Machine-learning estimates, not calculations

crystal; functional; remark; work of separation [J/m²]
P63/mmc V2AlC(10-10) on Fm-3m GeTe(100); ML-estimated r²SCAN+rVV10; this method failed a lab check: work of separation; 1.1
YGe3 (001)/Ru4Si3 (001); ML-estimated r²SCAN+rVV10; -; 2.8
I41/amd Sn(110) on P21/c ZrO2(110); ML-estimated r²SCAN+rVV10; this method failed a lab check: work of separation; 0.7
Pt (111)/RbNdSe2 (10-14); ML-estimated r²SCAN+rVV10; this method failed a lab check: work of separation; 1.4
Fm-3m NbN(100) on I4/mmm WSi2(001); ML-estimated r²SCAN+rVV10; -; 3.6
Pnma Ni2Si(100) on P-1 Mg2V2O7(001); ML-estimated r²SCAN+rVV10; this method failed a lab check: work of separation; 1.5
Cr2AlC (0001)/Ti6O (0001); ML-estimated r²SCAN+rVV10; -; 5.3
SnS (100)/BaF2 (110); ML-estimated r²SCAN+rVV10; -; 0.4
Ni3Si (100)/CsPbF3 (100); ML-estimated r²SCAN+rVV10; this method failed a lab check: work of separation; 0.9
Cmcm TiSi2(001) on Pnma NiGe(001); ML-estimated r²SCAN+rVV10; -; 2.2
IrGe (011)/La4Ti3O12 (10-14); ML-estimated r²SCAN+rVV10; this method failed a lab check: work of separation; 1
Ti2Se (100)/ScPt (110); ML-estimated r²SCAN+rVV10; -; 2.6